At the ML-r2SCAN+rVV10 level, CsFrAgP in No. 11 shows a hole effective mass of 1.84 m_e.

According to ML-r2SCAN, the (210) surface of DyTcB2 in Pnma has a surface energy per unit area of 2.17 J m-2.

At the ML-r2SCAN+rVV10 with HSE06 band edges level, Sn replacing In (Sn_In) in AgCdInSe3 in No. 8 (defect formation energy minimized over growth conditions) (remark: further charges may be stable) shows a defect formation energy at mid-gap of 0.29 eV.

At the ML-r2SCAN+U level, TiTa3O6 in No. 148 shows an ion-clamped dielectric constant of 9.1.

According to ML-r2SCAN, a neutral Cs vacancy in CsSr2YZn3Se7 in P-1 (Cs-rich) has a formation energy E_f of 3.98 eV.

At the ML-HSE06 level, H in an interstitial position (H_i) in CsNbB2O6 in No. 31 (remark: further charges may be stable) shows a charge-state transition level (0/1−) referenced to the VBM of 4.33 eV.

According to ML-r2SCAN+D3, non-crystalline Ge15Sb20Te65 (remark: a learned potential made the glass) has a ΔE_form of 0.03 eV/atom.

According to ML-r2SCAN+rVV10, non-crystalline Ba0.62Ca0.25Si0.13OxNy (N/(N+O) = 0.17) (remark: a learned potential made the glass) has a per-atom formation energy of -2.58 eV/atom.

According to ML-r2SCAN+rVV10 with HSE06 band edges, a Ta5Si3 (110) contact on ScAuSn (110) (remark: this method failed a lab check) has an electron Schottky barrier of 0.31 eV.

According to ML-r2SCAN+rVV10, CeSCl2 (0001) in No. 194 has an ionisation energy of 7.41 eV.

According to ML-r2SCAN+rVV10, Ca4SiN4 in No. 14 has a K0 of 98 GPa.

According to ML-r2SCAN+rVV10, non-crystalline S13Se14Si31Zr42 (remark: a learned potential made the glass) has a modulus of elasticity in tension of 103 GPa.

According to ML-r2SCAN, a-Cr6Fe83P7W4 (remark: a learned potential made the glass) has a per-atom formation energy of 0.12 eV/atom.

At the ML-r2SCAN level, Tb3Ti2Ge4 (40-1) in No. 12 shows a work function φ of 3.52 eV.

According to ML-HSE06, the (331) surface of Ba2CrNbO6 in Fm-3m (from the bulk band edges) has an ionisation energy of 6.03 eV.

At the ML-r2SCAN+rVV10 level, non-crystalline Si0.68P0.2Y0.12O2.04 (remark: a learned potential made the glass) shows a gravimetric density of 2.61 g/cc.